Cu2HgBaSe4 (copper mercury barium selenide) (Pmn21), neutral copper monovacancy, Cu-rich / ML-r2SCAN / defect formation enthalpy ΔHf 0.93 eV
Zn3Cd7In7HgTe11P7 (P1), Pr on Cd's site / ML-r2SCAN+rVV10 with HSE06 band edges (remark: further charges may be stable; 4f levels left out) / transition level ε(+/0) measured from the VBM 1.29 eV
Ba3ZnFe3NiSe6O26 (P21/m) / ML-r2SCAN+U / shear modulus μ 31.3 GPa
La2RhAl3 intermetallic (R-3m), (02-21)-oriented surface / an ML model of the study of adsorption in HSE06 (starting from r2SCAN's structures) / adsorption energy E_ads of HCOO calculated with the HSE06 hybrid functional -3.22 eV
Ir (100) on top of ZnF2 (100) / ML-r2SCAN+rVV10 (remark: this method failed a lab check) / ideal work of separation (W_sep) 0.99 J/m2
Sr2Mn2Nb2O9 (strontium manganese niobium oxide) (P-3c1) / ML-r2SCAN+U (remark: without LO-TO splitting) / highest phonon wavenumber at q = 0 (without LO–TO splitting) 794 cm^-1
MgZr5Ge18Ir2Pt9 (R3m) / ML-r2SCAN / ΔHf -0.63 eV atom⁻¹
Sr2CdTeO6 (1 1 0) surface (C2/m) / ML-r2SCAN+U / surface energy per unit area 1.15 J/m2
Sr15GaSi6Sn2 (1 1 0) surface (C2) / ML-r2SCAN / *OH adsorption energy ΔE from r2SCAN -2.35 eV
ScAl3 (100) on a Ba2HfS4 (001) substrate / ML-r2SCAN+rVV10 with HSE06 band edges (remark: this method failed a lab check) / n-SBH -0.79 eV
Ho3Sc3Zn2GaPb3 (Fddd) / ML-r2SCAN (remark: 4f levels left out) / predicted band gap 0.00 eV
UTe4Cu5 (0 0 1) surface (P-1), from the bulk band edges / ML-r2SCAN+rVV10 / IP 4.61 eV
MgHgSn2P2 (magnesium mercury tin phosphide) (P-3m1) / ML-r2SCAN+rVV10 / predicted band gap 0.00 eV
PbSnO3/SrZrO3 on Y0.5Bi0.5LuO3(001) / an ML model of a dielectric-dependent hybrid + SOC (remark: this method failed a lab check) / barrier height for electrons going from the first layer to the second layer 1.96 eV
Ba3Ti/a-Al2O3 gate stack / ML-r2SCAN (remark: a learned potential made the glass) / unrelaxed work of separation 2.59 J/m2
In2AsP covered by a-Ba0.6Ta0.4O1.6 / ML-r2SCAN with hybrid band edges (remark: a learned potential made the glass; this method failed a lab check) / electron tunneling barrier 2.84 eV
ML WS2 covered by a-Zr0.9Si0.1O2 / ML-r2SCAN with hybrid band edges (remark: a learned potential made the glass; this method failed a lab check) / electron tunneling barrier 1.46 eV
Pb2Sn3O8 (lead tin oxide) (C2/m), lead interstitial, in the growth that favours it most / ML-r2SCAN+rVV10 with HSE06 band edges (remark: further charges may be stable) / defect formation energy with EF halfway between the VBM and CBM 1.64 eV
Cs2LiAlBi2 intermetallic (Fm-3) / ML-r2SCAN+rVV10 / effective mass of a hole (m*h) 0.68 m0
LuTi4N5 (lutetium titanium nitride) (I4/m) / ML-r2SCAN / bulk modulus B 269 GPa
MgZn3Se4 (I-42m), (102) surface, from the bulk band edges / ML-r2SCAN+rVV10 / IP 6.11 eV
NbCr3Sn12Te5S6 (P3m1) / ML-r2SCAN+rVV10 / plasma frequency 1.53 eV
Sc3Ge21C5 (1 1 0) surface (I-43m) / ML-r2SCAN+rVV10 / surface energy per unit area 1.25 J/m2
TiPt6Ir2 intermetallic (P-3m1) / ML-r2SCAN / shear modulus μ 103 GPa
Nb2SiTe4 (P21/c) / ML-HSE06 / predicted band gap 0.27 eV
MnPtCo2 intermetallic (Cmmm) / ML-PBEsol / intrinsic resistivity at 300 K 8.1 μΩ cm
amorphous As19Se50Te27S4 / ML-r2SCAN+rVV10 (remark: a learned potential made the glass) / material density 4.75 g/cm³
In0.1875Al0.8125As0.75P0.25/Al0.6875Ga0.3125As, pseudomorphic on GaP(001) / ML-HSE06 + SOC (remark: this method failed a lab check) / barrier height for holes going from the first layer to the second layer -0.14 eV
BiOF (001) covered by cubic SrZrO3 (100), lattice match 2 / ML-r2SCAN+rVV10 with HSE06 band edges / barrier height for holes going from the film to the substrate 1.31 eV
Ag2BaSnSe4 (100) covered by Bi4Te3 (10-14) / ML-r2SCAN+rVV10 with HSE06 band edges / barrier height for holes going from the film to the substrate 0.11 eV
amorphous Ta35Bi33Ti32 oxide / ML-r2SCAN with HSE06's shift (remark: a learned potential made the glass; this method failed a lab check) / predicted Tauc gap 3.94 eV
BaLa2Cu2O6 (barium lanthanum copper oxide) (I-4) / ML-r2SCAN+U+rVV10 / electron effective mass 1.85 m0